Surrogate-model predictions

[ML-predicted r2SCAN+rVV10] F-43m CdSe(110) on Pa-3 SrN2O6(110): work of separation = 0.28 J/m²
[ML-predicted r2SCAN+rVV10] ZrSi(001)/BiF₃(101) interface (remark: this method failed a lab check: work of separation): work of separation = 1.75 J/m²
[ML-predicted r2SCAN+rVV10] Im-3m K(110) on P-3m1 PtTe2(0001): work of separation = 0.87 J/m²
[ML-predicted r2SCAN+rVV10] PdSi(011)/CoPt(100) interface: work of separation = 3.5 J/m²
[ML-predicted r2SCAN+rVV10] FeBO₃(10-11)/Na₂HgO₂(001) interface: work of separation = 0.88 J/m²
[ML-predicted r2SCAN+rVV10] Pnnm PtGe2(110) on P42/mnm GeO2(110) (remark: this method failed a lab check: work of separation): work of separation = 0.85 J/m²
[ML-predicted r2SCAN+rVV10] PtS₂(0001)/SnSe(100) (Pnma) interface: work of separation = 0.4 J/m²
[ML-predicted r2SCAN+rVV10] InVO₄(010)/BaPdS₂(010) interface: work of separation = 1.1 J/m²
[ML-predicted r2SCAN+rVV10] Cu(100)/PtGe₂(010) interface: work of separation = 2.67 J/m²
[ML-predicted r2SCAN+rVV10] Ta₂Si(112)/rhombohedral Ga₂O₃(0001) interface (remark: this method failed a lab check: work of separation): work of separation = 3.08 J/m²
[ML-predicted r2SCAN+rVV10] IrO₂(110)/Pt₅Se₄(001) interface: work of separation = 1.08 J/m²
[ML-predicted r2SCAN+rVV10] PdCu₃(111)/MgPd(111) interface: work of separation = 2.9 J/m²
[ML-predicted r2SCAN+rVV10] TiH₂(101)/Ag₂GeO₃(010) interface (remark: this method failed a lab check: work of separation): work of separation = 1.86 J/m²
[ML-predicted r2SCAN+rVV10] Nb₂₁S₈(100)/Nb₃B₂(110) interface: work of separation = 4.17 J/m²
[ML-predicted r2SCAN+rVV10] Pmc21 AlGaN2(110) [wurtzite (10-10)] on Fm-3m MgO(100): work of separation = 1.06 J/m²
[ML-predicted r2SCAN+rVV10] Si(111)/CaZnF₄(101) interface: work of separation = 1.66 J/m²
[ML-predicted r2SCAN+rVV10] R-3m Bi4Se3(0001) on Pnma Ir2Si(010): work of separation = 1.36 J/m²
[ML-predicted r2SCAN+rVV10] F-43m NbFeSb(110) on P63/mmc BaAgSb(10-10): work of separation = 1.11 J/m²
[ML-predicted r2SCAN+rVV10] Mo₂C(010)/HfB₂(0001) interface: work of separation = 5.24 J/m²
[ML-predicted r2SCAN+rVV10] PtSn₂(111)/Cu₃Sn(100) interface: work of separation = 1.4 J/m²
[ML-predicted r2SCAN+rVV10] V₂C(110)/RbAlF₄(001) interface (remark: this method failed a lab check: work of separation): work of separation = 0.5 J/m²
[ML-predicted r2SCAN+rVV10] TiAl₃(101)/LuNbO₄(010) interface (remark: this method failed a lab check: work of separation): work of separation = 1.43 J/m²
[ML-predicted r2SCAN+rVV10] PdSi(011)/Lu(10-10) interface: work of separation = 4.11 J/m²
[ML-predicted r2SCAN+rVV10] P42/mnm CoGa3(100) on Fm-3m HoTe(100): work of separation = 1.73 J/m²